ErFeO3 [Pnma], (101) surface
functional: ML-r2SCAN+U
remark: 4f levels left out
ionization potential (IP): 5.6 eV

ScPd<sub>2</sub>Ga/Ge (100)
functional: ML-r2SCAN with HSE06 band edges
remark: this method failed a lab check
n-type barrier height: 0.4 eV

B<sub>3</sub>FeHf [Cmcm], (1 7 0) facet
functional: ML-r²SCAN
workfunction: 4.3 eV

amorphous La<sub>0.51</sub>Al<sub>0.42</sub>Zr<sub>0.07</sub>O<sub>1.53</sub>
functional: ML-r2SCAN+rVV10
remark: a learned potential made the glass
volumetric mass density: 5.1 g/cm^3

LaNi<sub>2</sub>Si<sub>2</sub> [P4/nmm], Ni/Si site exchange, charge: 0
functional: ML-r²SCAN
formation energy of a pair of neighbouring anti-site defects: 1.1 eV

DyP<sub>2</sub>Zr<sub>2</sub> [I4/mmm]
functional: ML-r²SCAN
formation energy: -1.3 eV/atom

MgHgSeS [R3m]
functional: ML-r²SCAN
r2SCAN high-frequency relative permittivity: 6.8

Nd10Cu4P4IF [C2/m]
functional: ML-r²SCAN
bulk modulus B<sub>0</sub>: 68 GPa

CFe<sub>3</sub>Ge [C2/c], (0 0 1) facet
functional: ML-r²SCAN
specific surface energy: 1.5 J m⁻²

interface between amorphous Si<sub>0.7</sub>Mg<sub>0.3</sub>S<sub>1.03</sub>N<sub>0.44</sub> and MoS<sub>2</sub> monolayer
functional: ML-r2SCAN with hybrid band edges
remark: a learned potential made the glass; this method failed a lab check
electron injection barrier: 2.2 eV

C<sub>2</sub>K<sub>5</sub>LaN<sub>2</sub>O<sub>2</sub>S [P2<sub>1</sub>/c]
functional: ML-r2SCAN+rVV10
m<sub>h</sub>*: 7 m0

amorphous SiO2/HfO2 with an oxide layer of 50% Bi and 50% Ca
functional: ML-r²SCAN
remark: a learned potential made the glass; this method failed a lab check; the HfO2 is largely crystalline
threshold voltage shift: -0.88 V